Surrogate-model predictions:

We ran ML-DFT (r2SCAN) on the ZrO2–Lu3Ni interface (remark: a learned potential made the glass) and found that its work per unit area to separate the interface without relaxation is 4.6 J/m^2. When a dilute Se solute in Pt (space group Fm-3m) is calculated with ML-DFT (r2SCAN), the solution energy E_sol (elemental solute reference) is 1.4 eV. We ran ML-r2SCAN+rVV10 on rhombohedral BiI3(01-12) covered by cubic RbF(100) (remark: this method failed a lab check) and found that its work of separation W_sep is 0.1 J/m^2. When a neutral vacant Se site in VTi2Se4 (space group No. 8) (Se-rich) is calculated with ML-DFT (r2SCAN), the ΔEf is 3.7 eV. When amorphous Au55Hf45 oxide is calculated with ML-r2SCAN+rVV10 (remark: a learned potential made the glass), the elastic modulus (E) is 89 GPa. When ZrHo2CaN4 (space group No. 119) is calculated with ML-DFT (r2SCAN), the hole effective mass is 0.5 m_0. We ran ML-r2SCAN+rVV10 on InAl3Ho2O9 (space group No. 19) and found that its E_form is -3.3 eV/atom. When Be4HfCaSi4 (space group No. 123) is calculated with ML-DFT (r2SCAN), the E_form is -0.2 eV/atom. We ran ML-r2SCAN+rVV10 on rhombohedral SnSb2Te4(0001) covered by cubic ZnSe(111)A (remark: this method failed a lab check) and found that its work of separation W_sep is 0.4 J/m^2. We ran ML-DFT (r2SCAN) on I-doped Ni at 450 K and found that its grain boundary segregation free energy is -1.3 eV. We ran ML-r2SCAN+U+rVV10 on a (110)-oriented surface of MoTl2OF6 (space group No. 8) and found that its γ_surf is 0.3 J/m^2. We ran ML-HSE06+SOC on the InAs1−xPx (x = 0.375)/In0.4375Al0.1875Ga0.375As heterojunction grown on InP(001) (remark: this method failed a lab check) and found that its Ec(In0.4375Al0.1875Ga0.375As) - Ec(InAs0.625P0.375) is 0.2 eV.